Sn0.69Zr0.31O2 glass
functional: ML-r²SCAN+rVV10
remark: a learned potential made the glass
formation energy relative to the pure elements: -2.32 eV per atom

As40S29Si11Sn20 glass
functional: ML-r²SCAN+rVV10
remark: a learned potential made the glass
formation energy relative to the pure elements: -0.19 eV per atom

HfO2-La2O3-Ta2O5 glass (24 mol% La2O3 and 9.3 mol% Ta2O5, balance HfO2)
functional: ML-r²SCAN+rVV10
remark: a learned potential made the glass
formation energy relative to the pure elements: -3.68 eV per atom

Al2O3/Y2O3-doped SiO2 glass (12 mol% Al2O3 and 8.4 mol% Y2O3)
functional: ML-r²SCAN+rVV10
remark: a learned potential made the glass
formation energy relative to the pure elements: -3.13 eV per atom

Ge30S9Se28Te33 glass
functional: ML-r²SCAN+rVV10
remark: a learned potential made the glass
formation energy relative to the pure elements: -0.08 eV per atom

amorphous S33Ta31Nb26Ge10 oxide
functional: ML-r²SCAN+rVV10
remark: a learned potential made the glass
formation energy relative to the pure elements: -2.46 eV per atom

Al10B11Co9Y70 glass
functional: ML-DFT-r2SCAN
remark: a learned potential made the glass
formation energy relative to the pure elements: -0.04 eV per atom

Ta0.83W0.17O2.585 glass
functional: ML-r²SCAN+rVV10
remark: a learned potential made the glass
formation energy relative to the pure elements: -2.88 eV per atom

In2O3-SnO2-MgO glass (23.1 mol% SnO2 and 23.1 mol% MgO, balance In2O3)
functional: ML-r²SCAN+rVV10
remark: a learned potential made the glass
formation energy relative to the pure elements: -1.91 eV per atom

Al0.92Na0.04Zr0.04O1.48 glass
functional: ML-r²SCAN+rVV10
remark: a learned potential made the glass
formation energy relative to the pure elements: -3.22 eV per atom

As25Ga24Se51 glass
functional: ML-r²SCAN+rVV10
remark: a learned potential made the glass
formation energy relative to the pure elements: -0.34 eV per atom

C95Zr5 glass (ρ = 3.193 g/cm³)
functional: ML-r²SCAN+rVV10
remark: a learned potential made the glass
formation energy relative to the pure elements: 0.57 eV per atom